Estimated by a model fitted to DFT

At the ML-predicted r2SCAN+rVV10 level, a film of tetragonal Ta₂Ni(110) on full-Heusler Co₂MnSn(110) shows a work of separation of 4.61 J/m². At the ML-predicted r2SCAN+rVV10 level, R-3c TeO3(01-12) on P21 Te2O5(001) shows a work of separation of 2.12 J/m². At the ML-predicted r2SCAN+rVV10 level, a film of cubic TiIr₃(100) on tetragonal V₈N(110) shows a work of separation of 5.88 J/m². According to ML-predicted r2SCAN+rVV10, Imm2 Cu2SnTe3(010) on P6/mmm YSi2(10-10) has a work of separation of 0.8 J/m².